Machine-learning estimates for known or invented materials (not calculations):

Q: What does ML-r2SCAN meta-GGA give for LaCu4Zn2 in #139?
A: The stiffness coefficient c66 is 37.0 GPa.